{"compound": "hexagonal gallium copper silicide (GaCuSi)", "space_group": "P-6m2", "method": "ML-r2SCAN meta-GGA", "lowest plasma frequency [eV]": 6.85}
{"compound": "Ba2HgSe2", "space_group": "Cmcm", "method": "ML-r2SCAN + SOC", "r2SCAN gap with the coupling [eV]": 1.29}
{"compound": "tetragonal Y-La-Ag compound YLa2Ag3", "space_group": "I-4m2", "method": "ML-r2SCAN meta-GGA", "interband ε2 (5 eV)": 5.34}
{"compound": "tetragonal calcium magnesium titanium oxide (CaMg7Ti16O47)", "space_group": "I-4m2", "system": "for T = 300 K", "method": "ML-r2SCAN meta-GGA", "median speed (heat carriers) [km/s]": 3.74}